ML-r²SCAN+U shifted to the HSE06 gap gives CaMn₂Zn₃F₁₂ (space group No. 119) a birefringence Δn at long wavelengths of 0.0056.
ML-DFT (r2SCAN) predicts that VOs2B2 (space group Cmmm) has a minimum Drude plasma frequency over polarization directions of 3.52 eV.
ML-DFT (r2SCAN) predicts that Ho6ZnSi2S14 (space group P3) (at 300 K) has a lattice thermal conductivity of a polycrystal with 100 nm grains of 1.01 W m⁻¹ K⁻¹.
ML-r²SCAN+rVV10 gives I4/mmm In(101) on Pm-3m YMg(100) a contact potential difference Φ(film) − Φ(substrate) of 1.01 eV.